Estimated by a model fitted to DFT

compound & symmetry & case & theory & remark & result \\
\hline
monoclinic ZrO2 & - & nearest-neighbour configuration of a single As atom replacing Zr and a single Ca atom replacing Zr & ML-estimated HSE06 & shallow levels aren't counted & thermodynamic -3/-5 level above the valence band 4.97 eV \\
HfZrO4 & Pc & nearest-neighbour pair of the Ti_Hf substitutional defect and the Fe interstitial, an ordered alloy & ML-HSE06 & shallow levels aren't counted & +3/+2 level relative to the VBM 1.82 eV \\